Surrogate-model predictions for materials that may not exist (not simulated directly)

Within ML-DFT-r2SCAN, amorphous Hf0.77Al0.23Ox (remark: a learned potential made the glass) is found to have a static k value of 17.0.
amorphous Si0.68P0.32O2.16 was studied in ML-DFT-r2SCAN (remark: a learned potential made the glass), where its static k value equals 4.16.
amorphous Sb7Ge66Se27 was studied in ML-DFT-r2SCAN (remark: a learned potential made the glass), where its static k value equals 23.7.
amorphous Ge0.45In0.26Te0.16Sb0.13 was studied in ML-DFT-r2SCAN (remark: a learned potential made the glass), where its static k value equals 30.4.
amorphous N0.47Si0.31P0.11O0.11 (2.405 g/cc) was studied in ML-DFT-r2SCAN (remark: a learned potential made the glass), where its static k value equals 5.43.
amorphous Al0.86K0.14Ox was studied in ML-DFT-r2SCAN (remark: a learned potential made the glass), where its static k value equals 7.8.
Within ML-DFT-r2SCAN, amorphous Ta0.67W0.28Ba0.05O2.56 (remark: a learned potential made the glass) is found to have a static k value of 16.3.
amorphous Hf0.33Zr0.31Al0.22La0.14O1.82 was studied in ML-DFT-r2SCAN (remark: a learned potential made the glass), where its static k value equals 19.4.